Surrogate-model predictions

ML-r²SCAN+rVV10 predicts that CrB-type NiB(110)/hexagonal NbB2(0001) has an ideal work of separation of 5.01 J/m^2.